However they are worded, all statements below give machine-learned estimates of the named method's results, not calculations or measurements. Some random noise has been added.

The surrogate HSE06 functional places the pairwise binding energy for substitutional H on the O site in the first coordination shell of As on the Al sublattice in rhombohedral LaAlO3 (remark: all defects neutral) at 3.2 eV.
For a pair of adjacent defects in ZnSe comprising a single Hf interstitial and one C atom in place of a host Se atom, the surrogate HSE06 pair stabilization energy (energy saved by combining two neutral defects into a neutral complex) is about 4.3 eV.
The value we adopt for the surrogate HSE06 neutral complex binding energy of a defect pair in polar orthorhombic HfO2 with a vacancy on the O sublattice next to the Na-on-Hf substitution is 7.2 eV.
The surrogate HSE06 value of the association energy (energy released on pairing, with all species neutral) for a complex of interstitial Nb and the Na_i defect at nearest-neighbour separation in BN (F-43m) is about 3.7 eV.
Method: surrogate HSE06; property: defect binding energy (pair and separate parts all uncharged, positive means bound); structure: a pair of adjacent defects in rutile TiO2 comprising vanadium substituting for Ti and substitutional Sb on the O site; value: 1.46 eV.
Density functional theory with surrogate HSE06 puts the pair binding energy (energy of the isolated neutral defects minus that of the neutral pair) for the first-neighbour pair formed by Li substituting for Si and an interstitial C atom in 3C-SiC at 3.7 eV.
In this work, the pair binding energy (neutral charge states, negative if unbound) for a single vanadium interstitial directly beside an extra Mn atom between lattice sites in BN (P63/mmc) at the surrogate HSE06 level is 1.8 eV.
In surrogate HSE06, the binding energy (drop in energy from two distant neutral defects to one neutral pair) associated with a defect pair in GaAs (F-43m) with interstitial S next to Nb at an interstitial site is 1.16 eV.
Surrogate HSE06 puts the pair binding strength (energy by which the neutral pair lies below its separate neutral constituents) for Hf0.5Zr0.5O2 in hafnia's polar orthorhombic form, with Hf and Zr in alternate (001) planes containing the O monovacancy and W substituting for Hf as nearest neighbours at about 2.3 eV.
As for O substituting for Sb with H at a site normally held by Sb as its nearest neighbour in zinc-blende GaSb, the pair dissociation energy (energy needed to split the neutral pair into isolated neutral defects) with surrogate HSE06 comes out at 1.19 eV.
If surrogate HSE06 is used for the centre in CdTe resulting from the capture of an interstitial Ru atom by a single Te vacancy, the resulting binding energy (separated minus paired, all defects neutral) is about 2.2 eV.
The value we adopt for the surrogate HSE06 defect binding energy (pair and separate parts all uncharged, positive means bound) of the Br_O substitutional defect immediately neighbouring a vacancy left by a missing Hf atom in HfO2 (P21/c) is about 6.92 eV.
Going by surrogate HSE06, the neutral-pair binding energy (positive when the pair is more stable than its separate neutral parts) for the nearest-neighbour pair of the H-on-O substitution and Nb at an interstitial site in β-Ga2O3 should be about 0.6 eV.
With the surrogate HSE06 functional, the defect-pair binding energy (all species neutral, positive for attraction) for one Nb atom in place of a host Al atom and an extra Hf atom between lattice sites side by side in wurtzite AlN works out to 0.1 eV.
At the surrogate HSE06 level, the defect-defect binding energy for the nearest-neighbour pair of a vacant As site and one Ru atom in place of a host Al atom in AlAs (F-43m) (remark: all defects neutral) is 1.4 eV.
